| Formula | Symmetry | Case | Theory | Remark | Result |
|---|---|---|---|---|---|
| InGaP (In fraction 0.875)/In₀.₉₃₇₅Al₀.₀₆₂₅As₀.₃₁₂₅P₀.₆₈₇₅ heterostructure on a (001) GaAs substrate | - | - | ML-HSE06 with spin–orbit coupling | this method failed a lab check | conduction-band edge of the second layer above that of the first layer -0.08 eV |
| tetragonal Al₃Ag₉Pd₈Au₄ | I4/mmm | - | ML-r²SCAN | - | plasma frequency ω_p 5.50 eV |
| monoclinic RuAs₂ | P2₁/c | As_Ru + Ru_As antisite pair, charge: 0 | ML-r²SCAN | - | formation energy of a close antisite pair 5.17 eV |
| cubic Ba₂ScTaO₆ | Fm3̄m | vanadium-on-Ta substitution | ML-r²SCAN with HSE06 band edges | further charges may be stable | (-/0) acceptor level above the valence band 2.65 eV |
| amorphous Al76La24 oxynitride with 17% N | - | - | ML-r²SCAN with HSE06's shift | a learned potential made the glass; this method failed a lab check | predicted E_g (Tauc) 4.84 eV |
| tetragonal Ba₃SrLa₈Ag₁₂ | P4/mmm | - | ML-r²SCAN | - | predicted VBM–CBM gap 0.00 eV |
| tetragonal MnV₂O₄ | I4₁/amd | neutral O-site vacancy (v_O), in the oxygen-rich limit | ML-r²SCAN | - | formation enthalpy 5.59 eV |
| orthorhombic Li₂PdO₂(011) surface | Immm | from the bulk band edges | ML-r²SCAN | - | valence band maximum below the vacuum level 3.88 eV |